Estimated by a model fitted to DFT

When Cr migration by the interstitial mechanism in ZnO [P63mc] (wurtzite, charge 0) is calculated with estimated HSE06, the long-range migration barrier is 0.96 eV.
We ran surrogate r2SCAN on interstitial Br diffusion in SiO2 [P3221] (α-quartz, charge -1) and found that its migration barrier is 0.22 eV.
When the He interstitial with charge 0 in tetragonal ZrO2 is calculated with estimated r2SCAN, the migration barrier is 1.22 eV.
We ran ML-estimated r2SCAN on Cr atom at an interstitial site, q = +2 in ZnSe (zinc-blende) and found that its energy barrier for diffusion (excluding formation) is 0.69 eV.
We ran estimated r2SCAN on Sb atom at an interstitial site with charge 0 in WSe2 (bulk 2H) and found that its activation energy for migration is 0.96 eV.
When Nb migration by the interstitial mechanism in BeO [P63mc] (wurtzite, charge +3) is calculated with ML-r2SCAN, the migration enthalpy is 2.25 eV.
We ran surrogate HSE06 on the +2 state of interstitial Ba atoms in SiGe (ordered zinc-blende) and found that its migration energy is 1.53 eV.
When diffusing H interstitials in the -1 charge state in GeO2 [P3121] (α-quartz) is calculated with ML-estimated r2SCAN, the migration barrier is 0.67 eV.
We ran ML-estimated r2SCAN on the +2 state of the interstitial Cd atom in BAs [F-43m] (zinc-blende) and found that its activation energy for migration is 1.45 eV.
We ran ML-r2SCAN on vacancy-mediated P_O (V_O partner), q = +3 in β-Ga2O3 and found that its migration barrier is 2.13 eV.
When vacancy-mediated Fe diffusion in Ge [Fd-3m] (diamond-cubic, on Ge's site, paired with a vacancy of Ge, charge -2) is calculated with ML-r2SCAN, the long-range migration barrier is 1.04 eV.
We ran ML-estimated HSE06 on P_int^+1 in AlAs [F-43m] (zinc-blende) and found that its rate-limiting migration barrier is 1 eV.
We ran surrogate r2SCAN on bromine migration by the interstitial mechanism in Si [Fd-3m] (diamond-cubic, charge -1) and found that its diffusion barrier is 1.14 eV.
When interstitially diffusing Si in the +4 charge state in Cu2O (cuprite) is calculated with estimated HSE06, the kinetic barrier to long-range diffusion is 1.02 eV.
When As_int, q = -1 in SnO [P4/nmm] (tetragonal) is calculated with ML-predicted HSE06, the migration barrier is 0.95 eV.
When the +4 state of Ru_int in zinc-blende ZnTe is calculated with ML-predicted r2SCAN, the activation energy for migration is 1.34 eV.
When As_Al bound to a nearest-neighbour Al vacancy in charge state -3 in Al2O3 [R-3c] (corundum) is calculated with ML-estimated r2SCAN, the activation energy for migration is 2.58 eV.
We ran estimated r2SCAN on Zr(i)^+4 in GaSb (zinc-blende) and found that its migration barrier is 1.77 eV.
When diffusing In interstitials carrying total charge +1 in HfO2 (monoclinic) is calculated with ML-r2SCAN, the migration barrier is 2.2 eV.
When Si_int, q = -2 in YOF (rhombohedral) is calculated with surrogate r2SCAN, the diffusion barrier is 1.72 eV.
When Co_Au + V_Au complex in Au [Fm-3m] (fcc) is calculated with surrogate r2SCAN, the migration barrier is 0.65 eV.
When Cu interstitial in charge state +1 in Hf0.5Zr0.5O2 in hafnia's polar orthorhombic form, with Hf and Zr in alternate (001) planes is calculated with surrogate r2SCAN, the energy barrier for diffusion (excluding formation) is 1.19 eV.
When Sn(C) diffusing via V(C) carrying total charge -2 in SiC [F-43m] (3C) is calculated with estimated HSE06, the activation energy for migration is 5.1 eV.
We ran surrogate HSE06 on Ni on interstitial sites with charge +1 in GaP (zinc-blende) and found that its migration barrier is 0.41 eV.
We ran ML-estimated r2SCAN on Re_In + V_In complex [+1] in In2O3 (bixbyite) and found that its activation energy for migration is 3.33 eV.
We ran ML-r2SCAN on the -2 state of substitutional Ca on the Cd sublattice diffusing with a Cd vacancy in CdTe [F-43m] (zinc-blende) and found that its activation energy for migration is 1.52 eV.
We ran ML-predicted r2SCAN on Sr_int, q = +2 in Y2O3 [Ia-3] (bixbyite) and found that its migration barrier is 1.77 eV.
When Cd_i [+2] in SnO2 [P42/mnm] (rutile) is calculated with estimated r2SCAN, the energy barrier for diffusion (excluding formation) is 0.17 eV.
We ran ML-r2SCAN on migration of interstitial Zr in LaAlO3 [R-3c] (rhombohedral, charge +4) and found that its migration barrier is 3.18 eV.
We ran ML-HSE06 on As in interstitial configuration with charge +1 in wurtzite GaN and found that its hopping barrier for long-range diffusion is 1.19 eV.
When Cu_int with charge 0 in MgO [Fm-3m] (rock-salt) is calculated with estimated r2SCAN, the energy barrier for diffusion (excluding formation) is 0.3 eV.
When Ga_C + V_C complex in charge state -1 in C (diamond-cubic) is calculated with ML-predicted HSE06, the rate-limiting migration barrier is 9.02 eV.